Task: estimate the ML-HSE06 result for a NdYSc2O6(02-1) slab (P-1, triclinic) (from the bulk band edges) (remark: 4f levels left out).
Answer: ionization energy 6.93 eV

Task: estimate the ML-HSE06 result for a gallium(III) fluoride(110) slab (Pm-3m, cubic) (from the bulk band edges).
Answer: ionization energy 12.06 eV

Task: estimate the ML-r2SCAN+rVV10 result for the (001) surface of Sn2Se3 (Pnma) (from the bulk band edges).
Answer: ionization energy 5.11 eV

Task: estimate the ML-HSE06 result for a Ga2Al2As2O9(11-1) slab (P21, monoclinic) (from the bulk band edges).
Answer: ionization energy 7.70 eV